Estimated by a model fitted to DFT

ML-HSE06 run on ZnO, niobium substituting for zinc paired with chlorine substituting for oxygen finished: E_bind (Fermi level in the middle of the gap, energy cost of separating the pair) = -1.46 eV
ML-estimated HSE06 run on GaSb, gallium-vacancy-assisted migration of gallium-site calcium, -4 charge state finished: migration barrier = 2.21 eV
ML-HSE06 run on monoclinic HfZrO4 (space group Pc), tantalum substituting for zirconium paired with selenium substituting for oxygen, ordered arrangement of the alloy atoms finished: E_bind (Se_O^{0} + Ta_Zr^{4-} ⇌ (Se_O–Ta_Zr)^{4-}, energy cost of separating the pair) = 0.91 eV
surrogate HSE06 run on GaP, cobalt interstitial defect paired with beryllium substituting for gallium finished: E_bind (Be_Ga^{-} + Co_i^{+} ⇌ (Be_Ga–Co_i)^{0}, energy cost of separating the pair) = 0.73 eV
estimated HSE06 run on cubic Y2O3, nitrogen substituting for oxygen paired with arsenic substituting for yttrium (remark: shallow levels aren't counted) finished: (5+/4+) thermodynamic transition level above the valence band edge = 1.08 eV
ML-HSE06 run on baddeleyite-type HfO2, niobium substituting for hafnium paired with fluorine substituting for oxygen finished: E_bind (F_O^{+} + Nb_Hf^{+} ⇌ (F_O–Nb_Hf)^{2+}, energy cost of separating the pair) = -0.31 eV
ML-HSE06 run on Si, nitrogen interstitial defect paired with gold on a lattice site finished: E_bind (Fermi level in the middle of the gap, energy cost of separating the pair) = 1.46 eV
ML-estimated HSE06 run on MgO, gallium substituting for magnesium paired with iron substituting for magnesium finished: E_bind (Fe_Mg^{0} + Ga_Mg^{-} ⇌ (Fe_Mg–Ga_Mg)^{-}, energy cost of separating the pair) = 0.44 eV
surrogate r2SCAN run on cuprite Cu2O, interstitial cobalt (Co_i) diffusion, +3 charge state finished: migration barrier = 0.86 eV
surrogate HSE06 run on rutile GeO2, gallium substituting for germanium paired with beryllium substituting for germanium (remark: shallow levels aren't counted) finished: (2-/3-) thermodynamic transition level above the valence band edge = 1.89 eV
ML-HSE06 run on Ge, antimony on a lattice site paired with iodine on a lattice site (remark: shallow levels aren't counted) finished: (+/0) thermodynamic transition level above the valence band edge = 0.57 eV
ML-estimated r2SCAN run on BeO (space group P63mc), Ga migration by the vacancy mechanism, wurtzite, on O's site, paired with a vacancy of O, charge +1 finished: migration barrier = 3.72 eV
ML-estimated HSE06 run on alpha-quartz SiO2 (space group P3221), As on Si's site next to Fe on Si's site finished: E_bind (As_Si^{-} + Fe_Si^{-} ⇌ (As_Si–Fe_Si)^{2-}, energy cost of separating the pair) = -0.56 eV
ML-predicted HSE06 run on A-La2O3, oxygen vacancy defect paired with zinc substituting for lanthanum finished: E_bind (neutral pair from neutral constituents, energy cost of separating the pair) = 3.89 eV
ML-estimated HSE06 run on cubic Sc2O3 (space group Ia-3), Nb on Sc's site next to a vacancy of Sc finished: E_bind (Nb_Sc^{+} + Vac_Sc^{3-} ⇌ (Nb_Sc–Vac_Sc)^{2-}, energy cost of separating the pair) = 1.14 eV
ML-estimated HSE06 run on InP, nickel interstitial defect paired with a phosphorus vacancy defect (remark: shallow levels aren't counted) finished: (+/0) thermodynamic transition level above the valence band edge = 0.99 eV
ML-estimated HSE06 run on beta-Si3N4, beryllium interstitial defect paired with magnesium substituting for silicon (remark: shallow levels aren't counted) finished: (0/2-) thermodynamic transition level above the valence band edge = 4.82 eV
ML-predicted r2SCAN run on corundum Al2O3, interstitial niobium (Nb_i) diffusion, +2 charge state finished: migration barrier = 3.07 eV
ML-HSE06 run on GaN, potassium substituting for gallium paired with arsenic substituting for nitrogen finished: E_bind (Fermi level in the middle of the gap, energy cost of separating the pair) = 0.33 eV
ML-estimated r2SCAN run on Al (space group Fm-3m), Ga migration by the vacancy mechanism, fcc, on Al's site, paired with a vacancy of Al finished: migration barrier = 0.85 eV
ML-estimated HSE06 run on AlN, carbon interstitial defect paired with gallium substituting for aluminum finished: E_bind (neutral pair from neutral constituents, energy cost of separating the pair) = 0.1 eV
surrogate HSE06 run on 4H-SiC (space group P63mc), O on C's site next to Sc on Si's site finished: E_bind (Fermi level at the conduction band minimum, energy cost of separating the pair) = 1.57 eV
ML-HSE06 run on CaF2 (space group Fm-3m), Mn on Ca's site next to a vacancy of F (remark: shallow levels aren't counted) finished: (3+/2+) thermodynamic transition level above the valence band edge = 1.2 eV
ML-predicted r2SCAN run on C54 TiSi2, titanium-vacancy-assisted migration of titanium-site oxygen finished: migration barrier = 3.52 eV
estimated HSE06 run on monoclinic ZrO2 (space group P21/c), zinc substituting for zirconium paired with niobium substituting for zirconium finished: E_bind (Nb_Zr^{0} + Zn_Zr^{2-} ⇌ (Nb_Zr–Zn_Zr)^{2-}, energy cost of separating the pair) = 0.16 eV
ML-HSE06 run on ZrSiO4 (space group I41/amd), Cd on Si's site next to Se on O's site (remark: shallow levels aren't counted) finished: (0/-) thermodynamic transition level above the valence band edge = 2.39 eV
ML-predicted HSE06 run on CuAu-I ordered InGaAs2 (space group P-4m2), Lu on In's site next to N on As's site, an ordered alloy finished: E_bind (Lu_In^{0} + N_As^{0} ⇌ (Lu_In–N_As)^{0}, energy cost of separating the pair) = 0.39 eV
ML-predicted r2SCAN run on rhombohedral LaAlO3, interstitial cobalt (Co_i) diffusion, +3 charge state finished: migration barrier = 2.51 eV
ML-HSE06 run on C (space group Fd-3m), Pd on C's site next to Sn on C's site (remark: shallow levels aren't counted) finished: (0/-) thermodynamic transition level above the valence band edge = 3.16 eV
estimated r2SCAN run on SrTiO3 (space group I4/mcm), P migration by the interstitial mechanism, tetragonal, charge +1 finished: migration barrier = 1.34 eV
surrogate HSE06 run on cubic BN, scandium substituting for boron paired with cadmium substituting for boron finished: E_bind (neutral pair from neutral constituents, energy cost of separating the pair) = 0.29 eV
estimated HSE06 run on GaAs, silicon substituting for gallium paired with molybdenum substituting for gallium (remark: shallow levels aren't counted) finished: (2+/+) thermodynamic transition level above the valence band edge = 0.48 eV